Properties predicted by machine learning.

compound; space group; system; method; result
Ti3Os2PbO; Fd-3m; (110) surface; ML-r2SCAN; work function φ 3.92 eV
SrCl2; Pnnm; -; ML-HSE06; formation enthalpy -2.69 eV per atom